Surrogate-model predictions

surrogate HSE06 run on 2H-AlN, interstitial Mn next to Ca on the Al sublattice finished: binding energy of the pair in charge state 0 = 0.97 eV